Properties predicted by machine learning for materials that may not exist:

* amorphous P51La49 oxide: ML-r²SCAN+rVV10 (remark: a learned potential made the glass) formation energy per atom (E_form) -3.18 eV/atom
* amorphous 58ZrO2–21.8MgO–16.6HfO2–3.6La2O3 (mol%): ML-r²SCAN+rVV10 (remark: a learned potential made the glass) formation energy per atom (E_form) -3.57 eV/atom
* a-Zn0.61Hf0.39O0.71N0.454: ML-r²SCAN+rVV10 (remark: a learned potential made the glass) formation energy per atom (E_form) -1.91 eV/atom
* amorphous Zr75Ca25 alloy: ML-r2SCAN (remark: a learned potential made the glass) formation energy per atom (E_form) 0.23 eV/atom
* a-B67N17Si16 (2.651 g/cm3): ML-r²SCAN+rVV10 (remark: a learned potential made the glass) formation energy per atom (E_form) -0.07 eV/atom
* a-Si60As7Te33: ML-r²SCAN+rVV10 (remark: a learned potential made the glass) formation energy per atom (E_form) 0.10 eV/atom
* amorphous Fe66B18Ta16 alloy: ML-r2SCAN (remark: a learned potential made the glass) formation energy per atom (E_form) 0.03 eV/atom
* a-B74W21H5 (2.197 g/cm3): ML-r²SCAN+rVV10 (remark: a learned potential made the glass) formation energy per atom (E_form) 0.13 eV/atom
* amorphous 74.2SiO2–14.5Al2O3–11.3B2O3 (mol%): ML-r²SCAN+rVV10 (remark: a learned potential made the glass) formation energy per atom (E_form) -2.92 eV/atom
* amorphous 67.5SiO2–19.2Al2O3–13.2P2O5 (mol%): ML-r²SCAN+rVV10 (remark: a learned potential made the glass) formation energy per atom (E_form) -2.88 eV/atom
* a-Si0.66Sr0.26Zr0.08O1.287N0.302: ML-r²SCAN+rVV10 (remark: a learned potential made the glass) formation energy per atom (E_form) -2.76 eV/atom
* a-Si0.91Ti0.09O0.167N1.222: ML-r²SCAN+rVV10 (remark: a learned potential made the glass) formation energy per atom (E_form) -1.35 eV/atom
* a-W59N30H5O6 (2.369 g/cm3): ML-r²SCAN+rVV10 (remark: a learned potential made the glass) formation energy per atom (E_form) -0.04 eV/atom
* amorphous 60.7SnO2–13.1In2O3–20.2ZnO–6Ga2O3 (mol%): ML-r²SCAN+rVV10 (remark: a learned potential made the glass) formation energy per atom (E_form) -1.76 eV/atom
* amorphous Ag72H28 at 2.107 g/cm³: ML-r²SCAN+rVV10 (remark: a learned potential made the glass) formation energy per atom (E_form) 0.13 eV/atom
* amorphous Ti59Co23Al18 oxynitride with 22% N: ML-r²SCAN+rVV10 (remark: a learned potential made the glass) formation energy per atom (E_form) -2.61 eV/atom
* amorphous Ge3Te75Se22: ML-r²SCAN+rVV10 (remark: a learned potential made the glass) formation energy per atom (E_form) 0.10 eV/atom
* amorphous Al67Zr20Hf10Fe3 oxide: ML-r²SCAN+rVV10 (remark: a learned potential made the glass) formation energy per atom (E_form) -3.35 eV/atom
* amorphous Ge28P8Se60Ag4: ML-r²SCAN+rVV10 (remark: a learned potential made the glass) formation energy per atom (E_form) -0.13 eV/atom
* amorphous W84B16 alloy: ML-r2SCAN (remark: a learned potential made the glass) formation energy per atom (E_form) 0.26 eV/atom
* amorphous 60ZnO–34SnO2–6TiO2 (mol%): ML-r²SCAN+rVV10 (remark: a learned potential made the glass) formation energy per atom (E_form) -1.77 eV/atom
* amorphous Nb74Sn26 oxide: ML-r²SCAN+rVV10 (remark: a learned potential made the glass) formation energy per atom (E_form) -2.59 eV/atom
* amorphous W65Ta26Ir9 alloy: ML-r2SCAN (remark: a learned potential made the glass) formation energy per atom (E_form) 0.21 eV/atom
* amorphous 60.1SnO2–15.6In2O3–24.3SiO2 (mol%): ML-r²SCAN+rVV10 (remark: a learned potential made the glass) formation energy per atom (E_form) -2.00 eV/atom